Calculated results with some random noise added

monoclinic HfO2, Zr occupying one Hf site in the first coordination shell of the F-on-O substitution by approximate HSE06 => defect-pair binding energy for F_O(0) + Zr_Hf(-1) → F_O–Zr_Hf(-1) 0.31 eV